The numbers that follow are not calculations or measurements: all are machine-learned estimates of what the specified method would give. Some random noise has been added.

Method: ML-predicted HSE; property: E_bind (> 0 is attractive) for neutral pair from neutral constituents; structure: a defect pair of Li at the Al position and H at the O position (Li_{Al}–H_{O}) in θ-Al2O3 (C2/m, #12); value: 2.67 eV.
ML-predicted r²SCAN segregation energy for a single Zn atom replacing Si in the interfacial region of NiGe/SiGe(001) (remark: an idealized interface): -0.9 eV.
With the ML-predicted HSE functional, the binding energy (positive if they attract) (between neutral defects) for an interstitial H atom adjacent to an interstitial Li atom in cubic Y2O3 works out to about 1.1 eV.
For reference, the ML-predicted HSE binding energy of the complex (positive means attraction) for neutral pair from neutral constituents for the Clᵢ–Pdᵢ complex in cuprite (Cu₂O) is about 2.3 eV.
Checked the ML-predicted r²SCAN relaxed separation work (lower of the values for leaving the impurity on the film or on the substrate) for Ni(001) on LiTaO$_3$(11$\bar{2}$0) with a sheet density of 3.7e14 C atoms per cm² between them (remark: not checked against measurements) and got 0.99 J/m².
ML-predicted HSE puts the binding energy (positive if they attract) (between neutral defects) for substitutional Se on the P site neighboring the Pt interstitial in GaP at about 0.28 eV.
The ML-predicted r²SCAN segregation energy (negative when the best interface site is more stable than a site inside the semiconductor) for a single Cl interstitial located at the Si(001)/amorphous Hf$_2$La$_2$O$_7$ boundary (remark: an idealized interface; a learned potential made the glass) is -3.35 eV.
For Fe_Ge–Pt_i in zincblende SiGe (No. 216, ordered alloy structure), we find the ML-predicted HSE pair binding energy (positive means attraction) for neutral defects to be 1.8 eV.
With ML-predicted HSE, the binding energy (neutral pair from neutral constituents, isolated defects minus complex) for a Ta–Au defect pair (Ta_Si–Au_i) in zinc-blende Si0.5Ge0.5 (alloy in an ordered configuration) is 3.5 eV.
The ML-predicted r²SCAN data give the interface segregation energy (lowest-energy interface site minus semiconductor bulk site) for one Se atom in place of a host Ge atom at an interface site in the Gd$_3$Si$_5$/Ge(111) stack (remark: an idealized interface) as -2.8 eV.
For the binding energy (positive if they attract) (between neutral defects) for the F_Si–Mg_Si pair in zinc-blende SiGe (ordered mixed crystal), the ML-predicted HSE value is 1.57 eV.
According to ML-predicted HSE, the binding energy Eb for neutral defects (energy cost of separating the pair) for substitutional C adjacent to the Fe interstitial in silicon-I equals about 0.72 eV.
